# ML estimates for possibly hypothetical materials

At the ML-DFT (r2SCAN) level, BeNaAs (F-43m) (at 300 K) shows an isotopically pure lattice thermal conductivity of 7.5 W/(m K).

According to ML-r2SCAN+U, PrSmMo2O8 (I-4) (at 300 K) has an isotopically pure lattice thermal conductivity of 4.2 W/(m K).

According to ML-DFT (r2SCAN), C4H12F6N2Si (P1) (at 300 K) has an isotopically pure lattice thermal conductivity of 1.46 W/(m K).

At the ML-DFT (r2SCAN) level, CaAgBiS3 (P-3m1) (at 300 K) shows an isotopically pure lattice thermal conductivity of 1.07 W/(m K).

At the ML-r2SCAN+rVV10 level, Mg6La4SiGeP12 (Pnma) shows an average lattice thermal conductivity κL at room temperature without isotope scattering (Boltzmann transport equation, r2SCAN) of 2.95 W/(m K).

At the ML-DFT (r2SCAN) level, LaBaBS4 (P21/m) (at 300 K) shows an isotopically pure lattice thermal conductivity of 1.01 W/(m K).

At the ML-r2SCAN+rVV10 level, SnMg4S6 (I-43m) (at 300 K) shows an isotopically pure lattice thermal conductivity of 4.5 W/(m K).

At the ML-DFT (r2SCAN) level, CdB2O4 (I-4) (temperature: 300) shows an average lattice thermal conductivity κL at room temperature without isotope scattering (Boltzmann transport equation, r2SCAN) of 11.1 W/(m K).

At the ML-DFT (r2SCAN) level, C15H10N2OS (P-1) (at 300 K) shows an isotopically pure lattice thermal conductivity of 1.73 W/(m K).

According to ML-DFT (r2SCAN), Sn7Zn16TiSi8P32 (P-4) (at 300 K) has an isotopically pure lattice thermal conductivity of 20.8 W/(m K).

According to ML-DFT (r2SCAN), Sn4Cu6Al6Nd4Se15S5 (R-3) has an average lattice thermal conductivity κL at room temperature without isotope scattering (Boltzmann transport equation, r2SCAN) of 0.58 W/(m K).

According to ML-DFT (r2SCAN), AlZnGeN3 (Cc) (temperature: 300) has an average lattice thermal conductivity κL at room temperature without isotope scattering (Boltzmann transport equation, r2SCAN) of 71 W/(m K).

At the ML-r2SCAN+rVV10 level, MnCu2Te2 (P-3m1) shows an average lattice thermal conductivity κL at room temperature without isotope scattering (Boltzmann transport equation, r2SCAN) of 1.32 W/(m K).

At the ML-r2SCAN+rVV10 level, AlSiAsSe (P3m1) (at 300 K) shows an isotopically pure lattice thermal conductivity of 34 W/(m K).

At the ML-DFT (r2SCAN) level, Ca2Gd6CuSe12O36 (P2) (at 300 K) shows an isotopically pure lattice thermal conductivity of 1.32 W/(m K).

According to ML-r2SCAN+rVV10, Sr4As2Te (Fd-3m) (at 300 K) has an isotopically pure lattice thermal conductivity of 2.15 W/(m K).